Learned estimates of DFT results for possibly hypothetical materials:

ML-r2SCAN+rVV10 predicts that Ba6BiAl(BO3)6 in R-3, #148 has a hole mass of 7.7 m_e.